This document contains no calculations or measurements, only machine-learned estimates of what each named method would give. Some random noise has been added.

Based on estimated HSE06, the pair binding energy (energy of the isolated neutral defects minus that of the neutral pair) for substitutional Ta on the W site and interstitial F in adjacent positions in the bulk 2H-WSe2 lattice is estimated at 0.80 eV.
With the estimated HSE06 functional, the neutral complex binding energy for the nearest-neighbour configuration of one Cl atom in an interstitial position and one Ru atom in place of a host Ga atom in zinc-blende GaSb works out to 1.1 eV.
The entry for a complex of the Li_i defect and interstitial Au at nearest-neighbour separation in 3C-SiC records the estimated HSE06 pair stabilization energy (energy saved by combining two neutral defects into a neutral complex) as about 1.7 eV.
In this work, the defect-pair binding energy (all species neutral, positive for attraction) for Zn occupying one Ga site immediately neighbouring one W atom in an interstitial position in zinc-blende GaSb at the estimated HSE06 level is about 0.89 eV.
For an interstitial Al atom adjacent to a vacancy on the O sublattice in Sc2O3, we find the estimated HSE06 neutral binding energy (referenced to the two isolated neutral defects, positive if pairing is favoured) to be 1.5 eV.
Estimated HSE06 pair dissociation energy (energy needed to split the neutral pair into isolated neutral defects) for a vacancy left by a missing O atom in the first coordination shell of a single Se atom replacing O in In2O3 (Ia-3): 1.4 eV.
Checked the estimated HSE06 pairing energy (isolated neutral defects minus neutral pair, positive if bound) for the 1NN complex of Au at an interstitial site with the Al_i defect in zinc-blende GaP and got 1.6 eV.
